ML estimates for materials that may not exist:

interface of LaInO₃ with BaZrO₃ grown on KTa₀.₇₅Nb₀.₂₅O₃(001) by an ML model of a dielectric-dependent hybrid + SOC (remark: this method failed a lab check) => conduction band discontinuity ΔEc (positive if higher in BaZrO₃) -0.24 eV
Ge(SO₃)₂ (P2₁/c), vacant O site (Va_O) by ML-r2SCAN with HSE06 band edges (remark: further charges may be stable) => ε(0/1−) − Ev 4.11 eV
PbCoF6 (R-3) by ML-r²SCAN => estimated bandgap 0.29 eV
La3S3TeCl (R3m) by ML-DD-RSH-CAM with spin-orbit coupling => estimated bandgap 2.29 eV
CsLa2CuS4 (Cmcm) by ML-r2SCAN+rVV10 => me* 0.75 m0
CsCaInS₃ (Cmcm) by ML-r²SCAN (remark: without LO-TO splitting) => highest phonon wavenumber at q = 0 (without LO–TO splitting) 343 cm⁻¹
I-42m Cu2ZnGeSe4(101) on Pm-3m SrTiO3(110) by ML-r2SCAN+rVV10 with HSE06 band edges => valence band discontinuity ΔEv (positive if higher in Cu₂ZnGeSe₄) 2.44 eV
amorphous Ge34Ga21Te35Se10 by ML-r2SCAN+D3 (remark: a learned potential made the glass) => formation energy -0.12 eV atom⁻¹
Ni₂InSe₄(110) slab (Fd-3m) by ML-r²SCAN => surface energy γ 0.55 J m⁻²
a-BGaO₃/InAs by ML-r2SCAN with hybrid band edges (remark: a learned potential made the glass; this method failed a lab check) => ΔEc (BGaO₃ relative to InAs) 2.95 eV
amorphous SiO2/HfO2 with an oxide layer of 50% Eu and 50% Nb by ML-r²SCAN (remark: a learned potential made the glass; this method failed a lab check; the HfO2 is largely crystalline) => ΔVth -0.236 V
amorphous 37Al₂O₃–55.1HfO₂–8Y₂O₃ (mol%) by ML-r2SCAN+rVV10 (remark: a learned potential made the glass) => mass per unit volume 6.24 g/cc
Ga₂Te₂S (R-3m) by ML-r2SCAN+rVV10 (remark: without LO-TO splitting) => highest phonon wavenumber at q = 0 (without LO–TO splitting) 338 cm⁻¹
HfTh₂Se₆ (P-3m1), T = 300 K by ML-r2SCAN+rVV10 => lattice contribution to thermal conductivity in the isotopically pure limit 4.2 W/(m K)
KHg₄Ga₅S₁₂ (P1), H in an interstitial position (Hᵢ) by ML-r2SCAN with HSE06 band edges (remark: further charges may be stable) => ε(0/1−) − Ev 2.13 eV
Zr₄PN₃(01-18) slab (R-3m) by ML-r²SCAN => H adsorption energy (r2SCAN) -0.39 eV